ML estimates for real and hypothetical materials.

Compound; Symmetry; Functional; Result
Ca3Y6Sc3S4O8; P4mm; ML-r2SCAN, from the Fermi surface; mean free-carrier plasma frequency ωpl 2.60 eV
Ti3NbGa8Fe7Pt7; Pm; ML-DFT (r2SCAN); plasma frequency ωp 2.06 eV
CrRh14Al; P4/mmm; ML-DFT (r2SCAN); plasma frequency ωp 5.23 eV
Rh2HfGe; I4/mmm; ML-DFT (r2SCAN); plasma frequency ωp 2.86 eV
NbAl6CuPd8; Cmmm; ML-DFT (r2SCAN); plasma frequency ωp 4.79 eV
YScNiP4Pd; I-4m2; ML-DFT (r2SCAN); plasma frequency ωp 3.55 eV
MnCoRu2; P4/mmm; ML-DFT (r2SCAN); plasma frequency ωp 5.24 eV
AuMnTe5; Cmcm; ML-r2SCAN+rVV10; plasma frequency ωp 3.37 eV
TaAl4Zn8FeNi5; Cmcm; ML-DFT (r2SCAN); plasma frequency ωp 2.84 eV
ScAuZn2; Fm-3m; ML-DFT (r2SCAN); plasma frequency ωp 5.33 eV
Zr3SnCN; P-3m1; ML-DFT (r2SCAN); plasma frequency ωp 3.70 eV
Ga5CuGe2; Pbam; ML-DFT (r2SCAN); plasma frequency ωp 7.96 eV